# Properties predicted by machine learning for known or invented materials

## Sr₈MgZn₃O₁₂ in P1
ML-r²SCAN results
F_vib including zero-point energy at 1000 K: -298 meV/atom

## Hg₂CdS₃ in Cc
ML-r2SCAN+rVV10 results
F_vib including zero-point energy at 1000 K: -484 meV/atom

## thallium trifluoride in P3̄c1
ML-r²SCAN results
F_vib including zero-point energy at 1000 K: -334 meV/atom

## Bi2MnRuSe8 in Cmmm
ML-r2SCAN+U results
F_vib including zero-point energy at 1000 K: -459 meV/atom

## Pd₁₃Zn₃ in Fd3̄m
ML-r²SCAN results
F_vib including zero-point energy at 1000 K: -434 meV/atom

## ScAl₂ in I4/mmm
ML-r²SCAN results
F_vib including zero-point energy at 1000 K: -294 meV/atom

## CsLi₂LaP₂ in P3̄m1
ML-r²SCAN results
F_vib including zero-point energy at 1000 K: -372 meV/atom

## scandium disilicate in P1̄
ML-r²SCAN results
F_vib including zero-point energy at 1000 K: -139 meV/atom

## Sr₂CaV₂O₅F₂ in Immm
ML-r²SCAN results
F_vib including zero-point energy at 1000 K: -256 meV/atom

## ScPaSbMo5O18 in P-3
ML-r2SCAN+U results
F_vib including zero-point energy at 1000 K: -226 meV/atom

## CaMnFeGe2 in Cmme
ML-r²SCAN results
F_vib including zero-point energy at 1000 K: -379 meV/atom

## ScMn₁₇Si₃ in I4/m
ML-r²SCAN results
F_vib including zero-point energy at 1000 K: -331 meV/atom

## ZnGeWO₆ in Cmce
ML-r2SCAN+U results
F_vib including zero-point energy at 1000 K: -196 meV/atom

## Ra3AlIr2O9 in P2
ML-r²SCAN results
F_vib including zero-point energy at 1000 K: -271 meV/atom

## spinel zinc cobaltite
ML-r²SCAN results
F_vib including zero-point energy at 1000 K: -141 meV/atom

## CaGaF5 in C2/c
ML-r²SCAN results
F_vib including zero-point energy at 1000 K: -281 meV/atom

## Rb₂GeSn₃O₉ in P6₃/m
ML-r²SCAN results
F_vib including zero-point energy at 1000 K: -243 meV/atom

## FrAlO2 in I-42d
ML-r²SCAN results
F_vib including zero-point energy at 1000 K: -289 meV/atom

## Cs₂Sn₂O₃ in I2₁3
ML-r²SCAN results
F_vib including zero-point energy at 1000 K: -415 meV/atom

## Pt₁₃Al₃ in C222₁
ML-r²SCAN results
F_vib including zero-point energy at 1000 K: -440 meV/atom

## Hg3P2 in P42/nmc
ML-r²SCAN results
F_vib including zero-point energy at 1000 K: -530 meV/atom

## CuReF₆ in P1̄
ML-r²SCAN results
F_vib including zero-point energy at 1000 K: -292 meV/atom

## Mn2FeWO6 in P1
ML-r2SCAN+U results
F_vib including zero-point energy at 1000 K: -239 meV/atom

## Ba₂SrB₆O₁₂ in R3̄
ML-r²SCAN results
F_vib including zero-point energy at 1000 K: -150 meV/atom

## Rb₂MgO₂ in I4/mmm
ML-r2SCAN+U results
F_vib including zero-point energy at 1000 K: -370 meV/atom

## GeTe in F-43m
ML-r2SCAN+rVV10 results
F_vib including zero-point energy at 1000 K: -508 meV/atom

## YOF in R-3m
ML-r²SCAN results
F_vib including zero-point energy at 1000 K: -240 meV/atom

## Y4Sc2Sn3S3 in P3
ML-r2SCAN+rVV10 results
F_vib including zero-point energy at 1000 K: -398 meV/atom

## ScRhSi in P6̄2m
ML-r²SCAN results
F_vib including zero-point energy at 1000 K: -315 meV/atom

## BaSr2H3S in Ibam
ML-r2SCAN+rVV10 results
F_vib including zero-point energy at 1000 K: -267 meV/atom

## Ca₂ErNbO₆ in P2₁/c
ML-r²SCAN results
F_vib including zero-point energy at 1000 K: -243 meV/atom